As for I9K3V2, its ML-estimated highest phonon frequency is 242 cm^-1.
As for CsHo3Na2P3Sb, its ML-estimated temperature of fusion is 1578 kelvins.
As for orthorhombic Br2C2Ce3Tb [Pnma, no. 62], its ML-estimated total thermal conductivity is 2.48 W/(m K).
As for Tb4Se3O4, its ML-estimated fundamental gap is 1.84 electronvolts.
As for Ni2TaAs, its ML-estimated Knoop hardness is 1.75 GPa.
As for SrSiSO5, its ML-estimated formation enthalpy is -2.5 eV/atom.
As for LiEu4Ag3Sb3As, its ML-estimated volume per atom is 26.3 Å^3.
As for Rb3Sm2TlSe4S2, its ML-estimated volume per atom is 31.5 Å^3.
As for Mn0.03TePb0.97, its ML-estimated fundamental gap is 0.45 electronvolts.
As for As4In7Sb3, its ML-estimated fundamental gap is 0.18 electronvolts.
As for MoO4Pt, its ML-estimated total thermal conductivity is 14.0 W/(m K).
As for EuVCd2O6, its ML-estimated fundamental gap is 2.46 electronvolts.
As for Fe3Li2NaP4, its ML-estimated formation enthalpy is -0.49 eV/atom.
As for Er2K2O5Sr, its ML-estimated formation enthalpy is -3.1 eV/atom.
As for Na8O15S3Sn, its ML-estimated index of refraction is 1.48.
As for ZnCdGe, its ML-estimated Knoop hardness is 2.83 GPa.